# Surrogate-model predictions

* intermetallic Ti3WNi12 (P4/mmm): ML-DFT-r2SCAN unscreened intraband plasma energy 2.62 eV
* copper indium tin sulfide Cu2In2SnS6 (P21/c), 300 K: ML-DFT-r2SCAN anharmonic linewidth/frequency (heat-capacity-weighted, %) 4.47